Surrogate-model predictions

Calculations on the Cr$_2$AlC(10$\bar{1}$0) [P6$_3$/mmc]/PrMg$_2$(110) [Fd$\bar{3}$m] interface with estimated r2SCAN+rVV10 yield an interface separation energy of 2.3 J m-2.